Values estimated by a neural network for known or invented materials (not first-principles results).

When amorphous Lu14Ag10Se53S23 is calculated with ML-r2SCAN with HSE06's shift (remark: a learned potential made the glass; this method failed a lab check), the predicted Tauc gap is 1.2 eV.